ML estimates:

ML-r2SCAN gives AlBe6Zn8LiS16(001) surface (P1, No. 1) an ionisation energy of 6.43 eV.
ML-r2SCAN+rVV10 with HSE06 band edges gives NaCl-type KH (100) contacted by rhombohedral SrSn2As2 (0001) (remark: this method failed a lab check) a Schottky barrier Φn of 3.10 eV.
ML-r2SCAN with HSE06 band edges gives Si_Mg in Al2MgSiAs4 (I-4, No. 82) (optimal growth conditions for forming the defect) (remark: further charges may be stable) a defect formation energy E^f for a mid-gap Fermi level of 1.14 eV.
an ML model of a learned potential gives a-SiTaON (21.7 at.% Si, 12.2 at.% Ta, 50.9 at.% O and 15.2 at.% N) a mass per unit volume of 4.33 g/cm³.
ML-r2SCAN predicts that amorphous Ge31Sn30Ga26Al13 oxide (remark: a learned potential made the glass) has a static dielectric constant ε0 of 10.9.
ML-r2SCAN+rVV10 predicts that orthorhombic Sb2S3 (100) covered by orthorhombic CaSc2O4 (001) (remark: this method failed a lab check) has a work of separation of 0.53 J/m^2.
ML-r2SCAN predicts that Ba2W3O8 (P-1, No. 2) has an effective mass of holes of 3.7 m_0.
ML-r2SCAN+rVV10 with HSE06 band edges gives NiAl(110) on BaWO4(101) (scheelite structure) a Schottky barrier Φn of 2.23 eV.